Estimates, from a fitted model

Columns: ML-estimated elastic constant C11 [GPa]; ML-estimated Debye temperature Θ_D [K]; ML-estimated energy of formation [eV/at.]; ML-estimated thermal conductivity [W m⁻¹ K⁻¹]
Ho₀.₃V₀.₇ is 111 206 0.02 6.4
TeF6 is 15.1 179 -2.07 1.91
Fe2S is 163 369 -0.32 3.15
Ti6Ga16Ni7 is 206 382 -0.50 12.5
ZrSeO is 197 365 -2.68 4.91
Tm₀.₈₆₄In₀.₀₉₆Te is 102 187 -1.48 5.01
V3P (Pm-3n) is 359 565 -0.70 12.8
LiAl₂CdF₉ is 129 450 -3.43 2.30
Ta₃Si (Pm3̄n, #223) is 344 283 -0.33 13.3
GeC is 399 741 0.12 536
Ca₀.₅Mg₀.₅F₂ is 134 483 -4.07 5.00
Se₀.₉₅Te₀.₀₅ is 20.6 154 0.02 1.01
GdI₀.₁₂Cl₂.₈₈ is 56 214 -2.56 1.14
MgMnGa₂BrCl₉ is 30.2 179 -1.56 1.10
K₃Ca₅F₁₃ is 106 415 -3.88 3.30